Surrogate-model predictions

## rock-salt MgO, N-on-O substitution directly beside Ga occupying one O site
surrogate HSE06 results
binding energy with pair and constituents neutral: 2.27 eV

## HfZrO4 (Pc), nearest-neighbor pair of a F_i interstitial and F substituting for O, an ordered alloy
surrogate HSE06 results
remark: shallow levels aren't counted
ε(+2/+1) above the valence band maximum: 0.55 eV

## hafnon, HfSiO4, Mn_Hf-Ni_i pair
ML-estimated HSE06 results
binding energy (attraction positive) for Mn_Hf(-1) + Ni_i(0) → Mn_Hf–Ni_i(-1): 1.74 eV

## SiGe, ordered as zinc blende (the real alloy is random), As on Si's site next to In on Ge's site
ML-HSE06 results
binding energy (positive if they attract) (Fermi level at the conduction band's bottom): 0.65 eV

## monoclinic ZrO2, Ba on Zr's site next to P on O's site
ML-HSE06 results
remark: shallow levels aren't counted
+5/+3 ionization level above the VBM: 1.68 eV

## monoclinic HfO2, nearest-neighbor pair of silicon in place of one hafnium atom and molybdenum substituting for hafnium
ML-estimated HSE06 results
remark: shallow levels aren't counted
E(+2/+1) − E_VBM: 2.91 eV

## h-boron nitride (P63/mmc, hexagonal), interstitial vanadium next to F substituting for N
ML-HSE results
binding energy (positive if they attract) (F_N(0) + vanadium_i(+1) → F_N–vanadium_i(+1)): 2.18 eV

## zinc-blende ZnTe, nearest-neighbor pair of interstitial Na and Si replacing a Zn atom
estimated HSE06 results
binding energy of the complex formed via Si_Zn(0) + Na_i(+1) → Si_Zn–Na_i(+1): 0.33 eV

## GaAs (F-43m), migration of interstitial Fe, zinc-blende, charge 0
surrogate r2SCAN results
energy barrier for diffusion (excluding formation): 0.54 eV

## InGaZnO4 (P2/m), Nb_Zn-Si_Zn complex, an ordered alloy
estimated HSE06 results
remark: shallow levels aren't counted
ε(+3/+2) referenced to the valence band edge: 2.89 eV

## wurtzite AlN, nearest-neighbor pair of a N_i interstitial and Mn substituting for Al
surrogate HSE06 results
defect-pair binding energy for Mn_Al(-1) + N_i(-3) → Mn_Al–N_i(-4): -0.81 eV

## beta-Ga2O3 (C2/m), Zn_Ga substitutional defect immediately neighbouring one In atom in place of a host Ga atom
surrogate HSE06 results
remark: shallow levels aren't counted
transition level above valence band (+1/0): 0.65 eV

## silicon, Ti at a Si site paired with a Li atom at an interstitial site
ML-estimated HSE06 results
binding energy (positive if they attract) (Ti_Si(0) + Li_i(+1) → Ti_Si–Li_i(+1)): 0.17 eV

## WSe2, interstitial Si [-2], bulk 2H
ML-r2SCAN results
hopping barrier for long-range diffusion: 1.28 eV

## Al2O3 (R-3c), interstitial Te atom, q = -2, corundum
ML-r2SCAN results
activation energy for migration: 1.98 eV

## diamond, 1NN complex of a single Ge atom replacing C with the Cl-on-C substitution
ML-estimated HSE06 results
remark: shallow levels aren't counted
transition level above valence band (+3/+2): 0.94 eV

## β-SiC, Sb on C's site next to a vacancy of Si
surrogate HSE06 results
binding energy (positive if they attract) (Sb_C(+1) + v_Si(-1) → Sb_C–v_Si(0)): 4.08 eV

## zinc-blende ZnS, interstitial Cr next to interstitial H
estimated HSE06 results
binding energy for E_F pinned at the valence band's top: -0.74 eV

## wurtzite GaN (P63mc), La-on-Ga substitution and the Cr_i defect on neighbouring sites
ML-predicted HSE06 results
binding energy of the neutral pair: 0.35 eV

## zinc-blende ZnSe, vacancy-assisted Mn on Zn sites (with V_Zn), q = -1
estimated r2SCAN results
diffusion barrier: 1.36 eV

## α-quartz SiO2, F on O's site next to interstitial Cu
surrogate HSE06 results
remark: shallow levels aren't counted
ε(+2/0) referenced to the valence band edge: 3.35 eV

## CuAu-I ordered InGaAs2, Ti_In substitutional defect adjacent to one Fe atom in place of a host Ga atom, an ordered alloy
ML-HSE06 results
equilibrium binding energy at the conduction band's bottom: 0.33 eV

## GaSb (F-43m), Ge migration by the interstitial mechanism, zinc-blende, charge 0
estimated r2SCAN results
activation energy for migration: 0.62 eV

## bixbyite In2O3, Mg on In's site next to interstitial O
surrogate HSE06 results
remark: shallow levels aren't counted
ε(0/-1) referenced to the valence band edge: 1.71 eV